| crystal | space group | theory | interband ε2 (1 eV) |
|---|---|---|---|
| CaGaAl | Pnma | ML-r2SCAN | 26.3 |
| Hf3SnAl12 | P4/mmm | ML-r2SCAN | 50.3 |
| V4SnC2Ga | P-6m2 | ML-r2SCAN | 35.4 |
| Cu3Al4 | P63/m | ML-r2SCAN | 61 |
| LaPt4In6 | P-6m2 | ML-r2SCAN | 42.8 |
| SeLaCa4 | P4/mmm | ML-r2SCAN | 22.4 |
| Y6LiGe2 | P-62m | ML-r2SCAN | 23.5 |
| Sc3Cd2Te | P-3m1 | ML-r2SCAN+rVV10 | 22.2 |
| Ba3Y9In4Ga8 | Pmm2 | ML-r2SCAN | 30.8 |
| Ir5ZnAl4 | P4/mmm | ML-r2SCAN | 20.7 |
| Ca7CeGe16Ir8 | P-1 | ML-r2SCAN | 26.3 |
| BaNi2SbN | P4/nmm | ML-r2SCAN | 18.2 |
| BaY5Ir6 | Cmmm | ML-r2SCAN | 41.7 |
| TiRhPtIn | F-43m | ML-r2SCAN | 25.9 |
| YZrTi2Ga7Cu | P4/mmm | ML-r2SCAN | 31.1 |
| Ir8Si | I4/mmm | ML-r2SCAN | 71 |
| La2SrRh3 | R-3m | ML-r2SCAN | 30.0 |
| Ti3CrZn2 | P4/mmm | ML-r2SCAN | 28.4 |
| HfZr3Zn2 | P4/mmm | ML-r2SCAN | 35.2 |
| ScZrMnCr | F-43m | ML-r2SCAN | 24.2 |
| LaScRhGe2 | I-4m2 | ML-r2SCAN | 21.0 |
| Ba2AgSc3 | Fmmm | ML-r2SCAN | 30.4 |
| Ti3Hg3B4 | P-3m1 | ML-r2SCAN | 38.8 |
| Ca3Y5Sc6Rh2 | Cmm2 | ML-r2SCAN | 32.3 |
| YRuB4 | Pbam | ML-r2SCAN | 18.5 |
| CaRh2InSn | P4/nmm | ML-r2SCAN | 36.7 |
| Ac4AsS3 | Cmmm | ML-r2SCAN | 1.72 |
| La2Mg3H6Pd2 | P-6m2 | ML-r2SCAN | 18.3 |
| SrNi4P2 | R-3m | ML-r2SCAN | 24.8 |
| Y5CuGa2 | Pbam | ML-r2SCAN | 37.3 |
| Os2NiRh | I4/mmm | ML-r2SCAN | 81 |
| PdAu11Al | P63/mmc | ML-r2SCAN | 21.8 |